Calculated results with some random noise added

zinc-blende ZnTe, Cl-on-Te substitution paired with the Cl-on-Te substitution at nearest-neighbour distance by approximate HSE06 -> binding energy of the +2 complex -0.2 eV